| compound | space group | method | elastic shear modulus [GPa] |
|---|---|---|---|
| Sc₂TiMo₃N₆ | Pm | ML-r²SCAN | 178 |
| Ba₂Sr₂Al₅Au₃ | P6₃/mmc | ML-r²SCAN | 24 |
| BaGaAlTe₄ | I4̄ | ML-r²SCAN+rVV10 | 14 |
| V₆NiZn₂ | P6̄2m | ML-r²SCAN | 70 |